Estimates, from a fitted model

ML-estimated enthalpy of formation [eV/atom]
Ni3N2 (I4/mmm) | 0.04
RbGdH4 | -0.51
Si2SO6 | -2.4
CeSn2 | -0.68
Ba2BrF9 | -2.6
Eu2Sn2S7 (Fd-3m) | -1.3
K2PdI4 | -1.1
Y4FeCu2SnS10 | -1.5
Fe4B2S2O15 | -1.8
EuTe4 | -0.8
VAuO4 | -1.4
SmAsSb4 | -0.50
Cd0.92Sr0.08O2H0.24 | -1.0
Yb3Ge | -0.54
Ga2FeNi | -0.30
Tl5Hg2I4Cl5 | -0.79
Na2H2SO5 | -1.7
B2Te3 | 0.06
Bi3PPd2Se9 | -0.30
Ca2Tm4PtSeS8 | -2.1
ZnO3S4Cl3 | -0.8
GdZn0.95Ni0.05O2.968 | -2.7
Ba2HNbO5 | -2.8
Rb2VF7 (P21/c) | -3.0
Nb2Se9 | -0.53
Pr6Er2MoO15 | -3.5
LiTbCl4 | -2.5
Ru5O2 | -0.31
TbRh3Br12 | -0.9
molybdenum tetrachloride | -1.0
Co10.06Mo2.94 | -0.03
Be2Ge (Fm-3m) | -0.09